Crystal	Space group	Theory	Predicted bandgap [eV]
W3Ge	Cmcm, #63	ML-HSE06	0.00
Cs2BeB5AsO12	P-1, #2	ML-HSE06	6.25
Pd3GaSe	P21/m	ML-HSE06	0.00
CsIn2Te4AuS4	C2/m, #12	ML-HSE06	1.36
Rb2SnSeS2	C2/m, #12	ML-HSE06	3.02
GaHSe	Cm, #8	ML-HSE06	2.99
K2ZnAg2Sn4F14	R3, #146	ML-HSE06	4.51
BiSb3Se6	R3m, #160	ML-DD-r2SCANH with spin-orbit coupling	0.34
Tl2Ni2Mo3O12	P213	ML-HSE06	4.56
Ga2Al2Si11C11S6	P3m1, #156	ML-HSE06	1.92
Pb3HgTi4O12	I4mm	ML-HSE06	2.86
LiTaF6	Ia-3, #206	ML-HSE06	8.63